ML-r2SCAN+U gives Li6CoOF6 in R3m, No. 160 a heat of formation of -2.86 eV/atom.

ML-HSE06 with spin–orbit coupling gives an AlGaP (Al fraction 0.375)/AlGaP (Al fraction 0.0625) heterostructure (substrate: Al0.5625Ga0.4375P(110)) (remark: this method failed a lab check) a conduction-band offset (Al0.0625Ga0.9375P minus Al0.375Ga0.625P) of 0.18 eV.

ML-r2SCAN+rVV10 predicts that amorphous Mg37.2B6.8Sr4.3O51.7 (remark: a learned potential made the glass) has a mass density ρ_m of 3.10 g/cm^3.

ML-r²SCAN gives CrFe2Ni2 in P4/mmm, No. 123 a bulk elastic modulus of 166 GPa.

ML-r²SCAN gives Sc6NbAl5 in Immm, No. 71 a plasma energy ħω_p of 2.31 eV.

ML-r2SCAN with HSE06 band edges gives a Cl atom occupying an O lattice site in Ba2Bi2O5 in P2_1/c, No. 14 (in the growth that favours it most) (remark: further charges may be stable) an energy of defect formation with the Fermi level at the gap centre of 1.32 eV.

ML-r²SCAN predicts that NbB on AlP(110) has an interface energy E_int of 1.65 J m⁻².

ML-r2SCAN+rVV10 predicts that Na4Si5O12 in P-3, No. 147 has a shear modulus of 53 GPa.

ML-r2SCAN+U predicts that RaTlSiP4O14 in Pca2_1, No. 29 (at 300 K) has a lattice thermal conductivity κ_pure of isotopically pure material of 0.96 W/m-K.

ML-r2SCAN0 predicts that Mg2Al2Hg2O7 in P-3m1, No. 164 (remark: without LO-TO splitting) has a maximum zone-center phonon frequency (no LO-TO splitting) of 892 cm-1.

ML-r²SCAN predicts that the (10-12) Zr3Co3VGe2 surface in P-62m, No. 189 has a work function Φ of 3.79 eV.

ML-r2SCAN+U, with HSE06's ε∞ gives MgV2(BO3)2 in Pnnm, No. 58 a static ε_r of 6.8.